Q: What does ML-r2SCAN+rVV10 give for Ta0.42Hf0.38Ti0.2O2.21 glass (remark: a learned potential made the glass)?
A: The formation energy is -3.33 eV/atom.

Q: What does ML-r2SCAN+rVV10 with HSE06 band edges give for the CaFe2O4-type SrY2O4 (001)/rhombohedral LaAlO3 (10-14) heterojunction?
A: The valence offset (film less substrate) is 0.16 eV.

Q: What does ML-r2SCAN+rVV10 give for niobium yttrium lanthanum oxynitride glass (Nb0.55Y0.35La0.1O0.631N0.946) (remark: a learned potential made the glass)?
A: The density is 5.43 g/cm³.

Task: estimate the ML-r2SCAN+rVV10 with HSE06 band edges result for the Ir (001)/Y2O3 (110) (bixbyite structure) interface.
Answer: electron barrier 2.71 eV